Estimates, from a fitted model

# ML-estimated energy gap [eV]; ML-estimated low-frequency dielectric constant
EuB2O4F: 3.62 9
Ca6Mn4Ni3Rh6O26: 1.24 13
Al2TeS4: 2.48 14
MgBi2Te4: 0.31 100
Eu5Tm6SnO16: 2.55 17
I4/mmm K2Ba2CoSe2O2: 1.85 12
HfHg2O4: 3.09 13
Fm-3m Sm0.98Nd0.02N: 1.30 61